Properties predicted by machine learning for known or invented materials (not calculations):

Calculations on triclinic CeNpN2Te (P1, no. 1) (temperature: 300) with ML-DFT-r2SCAN yield an isotropic average of the lattice thermal conductivity tensor at room temperature without isotopic disorder (phonon Boltzmann equation, r2SCAN meta-GGA) of 5.3 W/m·K.
Calculations on the P-3m1 La2O2S(0001)/P6_3/m Ca5P3O12F(10-11) heterointerface with ML-r2SCAN+rVV10 with HSE06 band edges yield a valence band offset (La2O2S relative to Ca5P3O12F) of 1.95 eV.
Calculations on C14H30MgN8O2S2 (P-1) with ML-r2SCAN+rVV10 yield a predicted band gap of 3.62 eV.
With ML-r2SCAN+rVV10, we obtain for Cr(110) deposited on HfSiO4(101) (zircon structure) (remark: this method failed a lab check) a work of interfacial separation per unit area of 1.68 J m-2.
With ML-DFT-r2SCAN, we obtain for tetragonal Li2ZnSnSe4 (I-42m, no. 121) a high-frequency dielectric constant ε_∞ (r2SCAN) of 5.73.
With ML-DFT-r2SCAN, we obtain for MoSn15Ge31B16N (P1) a formation energy from the elements of 0.13 eV/atom.
With ML-DFT-r2SCAN, we obtain for melt-quenched amorphous Al0.56Hf0.21La0.13Si0.1O1.655 (remark: a learned potential made the glass) an ε(0) of 12.3.
With ML-DFT-HSE06, we obtain for Al on Be's site in MgBeS2 (P-4m2) (remark: further charges may be stable) a transition level ε(+/0) measured from the VBM of 4.00 eV.